Estimated by a model fitted to DFT

ML-estimated HSE06 run on baddeleyite (ZrO₂), Kᵢ–Nb_Zr (remark: shallow levels aren't counted) finished: E_CBM - E(2+/1+) = 1.62 eV
ML-HSE06 run on zinc-blende GaP, Ti_Ga–Cd_Ga finished: E_bind (neutral defects, positive means attraction) = 1.46 eV
ML-predicted HSE06 run on C in Fd3̄m, Sb_C–O_C finished: E_bind (O_C²⁻ + Sb_C¹⁺ ⇌ (O_C–Sb_C)¹⁻, positive means attraction) = 6.21 eV
ML-estimated r²SCAN run on orthorhombic YF₃, Sᵢ diffusion, q = 0 finished: migration barrier = 0.67 eV